Estimates for ideal, clean interfaces

| Crystal | Theory | Remark | W_sep [J m-2] |
|---|---|---|---|
| film of tetragonal CaHCl(001) on emplectite BiCuS2(001) | surrogate r2SCAN+rVV10 | - | 0.3 |
| Pnma Ni2Si(100) on P63/mmc Tc(0001) | surrogate r2SCAN+rVV10 | - | 4.4 |
| film of monoclinic TaON(100) on tetragonal Ba4Sb2O(001) | surrogate r2SCAN+rVV10 | - | 1 |
| Cccm SrGa2Te4(110) on Pnma SrY2O4(100) | surrogate r2SCAN+rVV10 | - | 1.1 |
| film of hexagonal Li3P(10-10) on orthorhombic BaH2(100) | surrogate r2SCAN+rVV10 | - | 0.6 |
| film of CsCl-type NdHg(100) on 413 MAX phase AlTi4N3(0001) | surrogate r2SCAN+rVV10 | - | 3 |
| R-3m Ba2PCl(0001) on C2/c Y2SiO5(11-1) | surrogate r2SCAN+rVV10 | - | 0.7 |
| R-3m RbSmS2(10-11) on Fm-3m Na2Se(110) | surrogate r2SCAN+rVV10 | - | 0.5 |
| Fm-3m Cu(111) on C2/c SnNb2O6(001) | surrogate r2SCAN+rVV10 | this method failed a lab check: work of separation | 0.9 |
| film of hexagonal Hf5Ge3(0001) on fcc Au(111) | surrogate r2SCAN+rVV10 | - | 3.6 |
| film of cubic PbTiO3(100) on orthorhombic AlInN2(100) [wurtzite (11-20)] | surrogate r2SCAN+rVV10 | - | 2.8 |
| film of perovskite CaSnO3(010) on cubic CoAl2O4(100) | surrogate r2SCAN+rVV10 | - | 2.8 |
| film of hexagonal Pt2Ge(11-21) on tetragonal InGaSb2(100) [zincblende (110)] | surrogate r2SCAN+rVV10 | this method failed a lab check: work of separation | 1.6 |
| film of Pu2C3-type Y2C3(110) on pyrite-type CuS2(110) | surrogate r2SCAN+rVV10 | - | 3.3 |
| film of cubic SrTl(100) on trigonal SrMg2N2(10-11) | surrogate r2SCAN+rVV10 | this method failed a lab check: work of separation | 0.9 |
| film of hexagonal Zr5Al3C(10-10) on monoclinic Ni3Sn4(001) | surrogate r2SCAN+rVV10 | - | 2.9 |
| film of tetragonal InBi(001) on cubic BaZrO3(100) | surrogate r2SCAN+rVV10 | this method failed a lab check: work of separation | 0.4 |
| P42/mnm GeO2(100) on I4/mmm Rb2HgO2(101) | surrogate r2SCAN+rVV10 | - | 0.3 |
| film of hexagonal InN(11-20) on cubic Mg3NF3(100) | surrogate r2SCAN+rVV10 | - | 1.5 |
| film of tetragonal Cr5B3(101) on perovskite PrScO3(100) | surrogate r2SCAN+rVV10 | this method failed a lab check: work of separation | 2.4 |
| film of rhombohedral Ti5Al2C3(0001) on cubic HfW2(110) | surrogate r2SCAN+rVV10 | - | 4.4 |
| film of tetragonal CoPt(101) on hexagonal Sc5Si3(10-10) | surrogate r2SCAN+rVV10 | - | 4.1 |
| film of α-Ti2Se(110) on monoclinic Pt6Si5(001) | surrogate r2SCAN+rVV10 | - | 3.4 |
| P63/mmc TiSe(10-10) on P4/mmm Sr2Nb5O9(001) | surrogate r2SCAN+rVV10 | - | 0.8 |